Learned estimates of DFT results for materials that may not exist (not simulated directly).

Q: What does ML-r²SCAN give for amorphous In0.62Al0.21Ga0.11Sn0.06O1.53 (remark: a learned potential made the glass)?
A: The static relative permittivity is 14.1.

Q: What does ML-r²SCAN give for amorphous Al56Ca32B12 oxynitride with 35% N (remark: a learned potential made the glass)?
A: The static relative permittivity is 10.4.

Q: What does ML-r²SCAN give for amorphous Sn0.36Zn0.32W0.23Ga0.09O1.865 (remark: a learned potential made the glass)?
A: The static relative permittivity is 13.8.

Q: What does ML-r²SCAN give for amorphous Si–C–H (26 at.% Si, 59 at.% C and 15 at.% H, 1.772 g/cm3) (remark: a learned potential made the glass)?
A: The static relative permittivity is 9.0.

Task: estimate the ML-r²SCAN result for amorphous Si44B41Al15 oxide (remark: a learned potential made the glass).
Answer: static relative permittivity 3.96

Q: What does ML-r²SCAN give for amorphous B0.86Si0.14O1.57 (remark: a learned potential made the glass)?
A: The static relative permittivity is 3.64.

Task: estimate the ML-r²SCAN result for amorphous Hf7S34Sn8Y51 (remark: a learned potential made the glass).
Answer: static relative permittivity 18.2

Task: estimate the ML-r²SCAN result for amorphous As19Sb5S56Se20 (remark: a learned potential made the glass).
Answer: static relative permittivity 8.8